Estimates, from a fitted model

Columns: ML-estimated transverse sound velocity [km s⁻¹]; ML-estimated formation enthalpy [eV/atom]; ML-estimated shear modulus μ [gigapascals]; ML-estimated thermal conductivity [W/(m K)]
F4MnTl2 is 1.55 -2.28 15.7 1.00
CH2O5Zn2 is 2.69 -1.53 27.3 1.93
CInNTi3 is 4.34 -1.13 113 16.8
LuNi0.77Co0.23Sb is 2.55 -0.86 61 2.58
hexagonal C2GeNb3 (P6_3/mmc) is 4.01 -0.66 128 26.5
Zn0.74Fe0.18Sr0.008Mg0.072Al1.99O4 is 4.80 -3.06 103 7.3
Nb2S6Se3Sn3Y3 is 2.41 -1.40 30.1 7.4
RbSe2Tm is 2.09 -1.96 25.2 2.29